However they are worded, all statements below give machine-learned estimates of the named method's results, not calculations or measurements. Some random noise has been added.

Using ML-estimated HSE06, we find that the pair binding energy (energy of the isolated neutral defects minus that of the neutral pair) for F occupying one O site and the B_i defect in adjacent positions in the hafnon, HfSiO4 lattice is -0.16 eV.
Density functional theory with ML-estimated HSE06 puts the binding energy (neutral pair relative to its separate neutral parts, positive if bound) for wurtzite ZnO with Sn occupying one Zn site sitting right next to a single N interstitial at 2.4 eV.
At the ML-estimated HSE06 level, the neutral complex binding energy for the Zr_i defect with one Re atom in place of a host Zr atom as its nearest neighbour in zircon, ZrSiO4 is 6.24 eV.
We report the ML-estimated HSE06 binding energy for one Hf atom adsorbed on the sheet taken up by a vacancy left by a missing Mo atom in monolayer MoTe2 (remark: all defects neutral) as 4.3 eV.
For the nearest-neighbour configuration of B on the Hf sublattice and the Ti interstitial in HfO2 (P21/c), the pair dissociation energy (energy needed to split the neutral pair into isolated neutral defects) expected from ML-estimated HSE06 is about 6.2 eV.
We report the ML-estimated HSE06 defect-pair binding energy (all species neutral, positive for attraction) for a single Cl atom replacing O and substitutional Sc on the Ga site in adjacent positions in the β-Ga2O3 lattice as 0.3 eV.
For reference, the ML-estimated HSE06 complex binding energy (sum of the two neutral formation energies minus that of the neutral pair) for the nearest-neighbour pair of the Te_O substitutional defect and Cl at an interstitial site in CeO2 is 0.3 eV.
The ML-estimated HSE06 data give the pairing energy (isolated neutral defects minus neutral pair, positive if bound) for a single Sb atom replacing N as a nearest neighbour of Fe at an interstitial site in wurtzite GaN as 1.2 eV.
Method: ML-estimated HSE06; property: neutral-pair binding energy (positive when the pair is more stable than its separate neutral parts); structure: the first-neighbour pair formed by the Si-on-S substitution and Ti occupying one W site in bulk 2H-WS2; value: about 1.0 eV.
Within ML-estimated HSE06, the defect-defect binding energy for substitutional Te on the O site and the Bi-on-O substitution on neighbouring sites in SiO2 (P3221) (remark: all defects neutral) comes to about 0.2 eV.
ML-estimated HSE06 binding energy (neutral pair relative to its separate neutral parts, positive if bound) for W occupying one Ge site and B substituting for Ge in adjacent positions in the quartz-type GeO2 lattice: 3.0 eV.
The ML-estimated HSE06 result for the defect-pair binding energy (all species neutral, positive for attraction) of a complex of O at an interstitial site and an interstitial B atom at nearest-neighbour separation in cubic BN is about 4.2 eV.
ML-estimated HSE06 binding energy (cost of moving the two defects far apart, all species neutral) for ZnS with Ta at a site normally held by Zn sitting right next to a single Ta interstitial: 2.0 eV.
The ML-estimated HSE06 prediction for the pair binding energy (neutral charge states, negative if unbound) of bulk 2H-WS2 with one Br atom in place of a host S atom sitting right next to the Br-on-S substitution is about 0.5 eV.
We consider one Cd atom in place of a host Y atom as a nearest neighbour of Mn at a site normally held by Y in bixbyite Y2O3, for which the ML-estimated HSE06 binding energy (neutral pair relative to its separate neutral parts, positive if bound) is about 1.19 eV.
